## YScPdAu (Amm2, No. 38), (120) surface
ML-DFT (r2SCAN) results
E_surf: 1.20 J m⁻²

## CaPo (P63mc), (21-30) surface
ML-r2SCAN+rVV10 results
E_surf: 0.40 J m⁻²